Predictions of a model fitted to DFT for known or invented materials (not first-principles results).

When LaPtZn₂Al in Imm2 is calculated with ML-r²SCAN, quasi-harmonic to first order, the mean linear thermal expansion coefficient at 300 K from r2SCAN is 13.1 ppm/°C.
When CoIrBi₆ in R3m is calculated with ML-r²SCAN, the average linear thermal expansion coefficient at 300 K is 10.7 ppm/°C.